Machine-learning estimates, not calculations

ML-estimated HSE06 run on quartz-type GeO2, Mg(Ge)–Si(O) center (remark: shallow levels aren't counted) finished: charge-state transition level (-1/0) referenced to the VBM = 4.72 eV
ML-predicted HSE06 run on h-BN (space group No. 194), N(B)–Na(B) center (remark: shallow levels aren't counted) finished: charge-state transition level (-2/-1) referenced to the VBM = 4.05 eV
ML-estimated HSE06 run on beta-Si3N4, Al(Si)–Zr(Si) center (remark: shallow levels aren't counted) finished: charge-state transition level (-3/-2) referenced to the VBM = 5.49 eV
ML-estimated HSE06 run on wurtzite GaN (space group No. 186), Si(N)–V(N) center (remark: shallow levels aren't counted) finished: charge-state transition level (+2/+3) referenced to the VBM = 0.11 eV
ML-estimated HSE06 run on wurtzite ZnO (space group P63mc), N on O's site next to interstitial F (remark: shallow levels aren't counted) finished: charge-state transition level (+2/+4) referenced to the VBM = 0.42 eV
ML-predicted HSE06 run on cubic InP (space group No. 216), Ca(In)–Fe(i) center (remark: shallow levels aren't counted) finished: charge-state transition level (-1/0) referenced to the VBM = 1.34 eV
ML-predicted HSE06 run on α-quartz SiO2, Sr(Si)–Na(i) center (remark: shallow levels aren't counted) finished: charge-state transition level (+1/+2) referenced to the VBM = 0.38 eV
ML-predicted HSE06 run on 4H-SiC (space group No. 186), pair made of Ga substituting for Si and vanadium substituting for Si (remark: shallow levels aren't counted) finished: charge-state transition level (-1/0) referenced to the VBM = 1.57 eV
surrogate HSE06 run on θ-Al2O3, N(O)–Zr(Al) center (remark: shallow levels aren't counted) finished: charge-state transition level (-2/-1) referenced to the VBM = 6.46 eV
ML-predicted HSE06 run on diamond cubic Si (space group Fd-3m), interstitial Li next to interstitial Na (remark: shallow levels aren't counted) finished: charge-state transition level (0/+2) referenced to the VBM = 0.98 eV
ML-HSE06 run on ZB GaAs, Ca(Ga)–Li(Ga) center (remark: shallow levels aren't counted) finished: charge-state transition level (-1/0) referenced to the VBM = 0.14 eV
ML-predicted HSE06 run on C-type Sc2O3, As(Sc)–C(Sc) center (remark: shallow levels aren't counted) finished: charge-state transition level (-3/-1) referenced to the VBM = 4.52 eV
ML-HSE06 run on monoclinic Ga2O3, Cl(O)–Mo(Ga) center (remark: shallow levels aren't counted) finished: charge-state transition level (+2/+3) referenced to the VBM = 1.59 eV
estimated HSE06 run on ordered Hf0.5Zr0.5O2 (space group No. 7), C(O)–Mn(Zr) center, an ordered alloy (remark: shallow levels aren't counted) finished: charge-state transition level (-5/-4) referenced to the VBM = 4.96 eV
ML-estimated HSE06 run on ferroelectric orthorhombic HfO2, N(O)–F(i) center (remark: shallow levels aren't counted) finished: charge-state transition level (+2/+3) referenced to the VBM = 1.51 eV
surrogate HSE06 run on wurtzite AlN, O(N)–Li(i) center (remark: shallow levels aren't counted) finished: charge-state transition level (0/+2) referenced to the VBM = 4.1 eV
surrogate HSE06 run on InGaZnO4 (space group No. 10), Mg(Zn)–S(O) center, an ordered alloy (remark: shallow levels aren't counted) finished: charge-state transition level (+2/+4) referenced to the VBM = 0.57 eV
ML-estimated HSE06 run on monoclinic ZrO2 (space group No. 14), Cl(O)–Hf(Zr) center (remark: shallow levels aren't counted) finished: charge-state transition level (0/+1) referenced to the VBM = 4.77 eV
ML-predicted HSE06 run on bixbyite In2O3, Na(i)–Ni(i) center (remark: shallow levels aren't counted) finished: charge-state transition level (+2/+3) referenced to the VBM = 1.76 eV
ML-HSE06 run on diamond-cubic Ge (space group No. 227), Al(Ge)–In(Ge) center (remark: shallow levels aren't counted) finished: charge-state transition level (-1/0) referenced to the VBM = 0.15 eV
ML-HSE06 run on rhombohedral LaAlO3 (space group No. 167), Li(Al)–C(i) center (remark: shallow levels aren't counted) finished: charge-state transition level (-4/-3) referenced to the VBM = 4.69 eV
surrogate HSE06 run on MgO (space group No. 225), Ag(Mg)–Be(Mg) center (remark: shallow levels aren't counted) finished: charge-state transition level (-1/0) referenced to the VBM = 2.4 eV
ML-HSE06 run on CuAu-type In0.5Ga0.5As, Zr(In)–V(As) center, an ordered alloy (remark: shallow levels aren't counted) finished: charge-state transition level (+1/+2) referenced to the VBM = 0.45 eV
ML-HSE06 run on wurtzite BeO (space group P63mc), Ca on Be's site next to Ga on O's site (remark: shallow levels aren't counted) finished: charge-state transition level (-2/-1) referenced to the VBM = 6.53 eV
ML-estimated HSE06 run on α-CaF2, Cl(F)–Te(F) center (remark: shallow levels aren't counted) finished: charge-state transition level (-1/0) referenced to the VBM = 4.62 eV
surrogate HSE06 run on 2H-MoS2 (space group P63/mmc), F on S's site next to Se on S's site (remark: shallow levels aren't counted) finished: charge-state transition level (-1/0) referenced to the VBM = 1.31 eV
surrogate HSE06 run on hafnon (HfSiO4), In(Hf)–Ni(Si) center (remark: shallow levels aren't counted) finished: charge-state transition level (0/+1) referenced to the VBM = 0.79 eV
estimated HSE06 run on ceria (CeO2) (space group No. 225), Ga(Ce)–Sc(Ce) center (remark: shallow levels aren't counted) finished: charge-state transition level (-2/0) referenced to the VBM = 1.13 eV
surrogate HSE06 run on C (space group No. 227), Se(C)–Mn(i) center (remark: shallow levels aren't counted) finished: charge-state transition level (+3/+4) referenced to the VBM = 0.4 eV
surrogate HSE06 run on sinoite (Si2N2O), Ti(Si)–Cl(i) center (remark: shallow levels aren't counted) finished: charge-state transition level (-1/0) referenced to the VBM = 2.53 eV
ML-HSE06 run on hexagonal La2O3 (space group P-3m1), Mn on La's site next to N on O's site (remark: shallow levels aren't counted) finished: charge-state transition level (+5/+6) referenced to the VBM = 0.64 eV